Approximate values from a learned model (not simulated directly)

When Ag18Al2Zn15Zr (Immm) is calculated with ML-DFT-r2SCAN, the interband part of Im ε(ω) at a photon energy of 3 eV is 10.0. We ran ML-DFT-r2SCAN on FeGaIn3Mg3Rh (Immm) and found that its interband part of Im ε(ω) at a photon energy of 3 eV is 17.0. When Pt7Sn3 (C2/m) is calculated with ML-DFT-r2SCAN, the interband part of Im ε(ω) at a photon energy of 3 eV is 15.8. When AlDy2Ga2 (Immm) is calculated with ML-DFT-r2SCAN, the interband part of Im ε(ω) at a photon energy of 3 eV is 12.7.